Surrogate-model predictions for real and hypothetical materials

Calculations on c-BN(110) with a HfSi2 overlayer with ML-r²SCAN with HSE06 band edges (remark: this method failed a lab check) yield an n-type barrier height of 2.76 eV.

With ML-r²SCANh, we obtain for rhombohedral BaO48Sn16Zn15 in R3 a ΔE_f of -1.77 eV/atom.

Calculations on a neutral Cr vacancy (V_Cr) in tetragonal CrNTa in P4/nmm (Cr-rich chemical potentials) with ML-DFT (r2SCAN) yield a formation energy of 1.65 eV.

With ML-DFT (r2SCAN), we obtain for Cu2BeSnSe4 in I-4 a ΔE_f of -0.48 eV/atom.

Calculations on a (31-1) slab of monoclinic Nb2Si2V in C2/m with an ML model of the study of adsorption in HSE06 (starting from r²SCAN's structures) yield an O adsorption energy (HSE06) of -2.05 eV.

Calculations on tetragonal CaInIrZn2 in P4/mmm with ML-DFT (r2SCAN) yield a plasma frequency of 3.69 eV.

With ML-r²SCAN+U, we obtain for monoclinic O9P2Sr2V in C2/c an effective mass of a hole (m*_h) of 12.6 mₑ.

With an ML model of the study of adsorption in HSE06 (starting from r²SCAN's structures), we obtain for the (201) surface of Hf4NiN2 in Cmcm a F adsorption energy (HSE06) of -2.84 eV.

With ML-r²SCAN+rVV10 with HSE06 band edges, we obtain for monolayer ZrSe3 on Pt(111) (remark: this method failed a lab check) an n-type barrier height of 0.33 eV.

With ML-DFT (r2SCAN), we obtain for a-Ca56Ti27Fe9Ba8 (remark: a learned potential made the glass) a density of 2.50 g/cm3.

With ML-DFT (r2SCAN), we obtain for Zn3Bi7Pt8 in P21/c a plasma frequency of 3.56 eV.

Calculations on an I atom occupying a Se lattice site (I_Se) in trigonal zirconium(IV) selenide (ZrSe2) in P-3m1 with ML-r²SCAN+rVV10 with HSE06 band edges (remark: further charges may be stable) yield an acceptor ionization energy (0/-) of 1.25 eV.

Calculations on Mg3GeO5 in P4/nmm with ML-r²SCAN+D4 yield a bulk modulus B_0 of 127 GPa.

With an ML model of a dielectric-dependent hybrid + spin-orbit coupling, we obtain for the SrTiO3–SrSnO3 heterointerface, pseudomorphic on Ba0.5Sr0.5ZrO3(001) (remark: this method failed a lab check) a VBO (SrTiO3 relative to SrSnO3) of 1.03 eV.

With ML-DFT (r2SCAN), we obtain for the (102) surface of AgGaO2 in I-42d (from the bulk band edges) an ionization potential (IP) of 6.25 eV.

With ML-r²SCAN+rVV10, we obtain for the rock salt-structured ZrC(001)/Ni(111) interface (remark: this method failed a lab check) an ideal work of separation (W_sep) of 3.15 J m-2.